Machine-learning estimates, not calculations

formula	functional	remark	work of separation (WoS) [J/m²]
cubic K (100) on top of cubic HfRu (100)	surrogate r2SCAN+rVV10	-	1.2
cubic Ir (110) on top of cubic FeSi (110)	surrogate r2SCAN+rVV10	this method failed a lab check: work of separation	5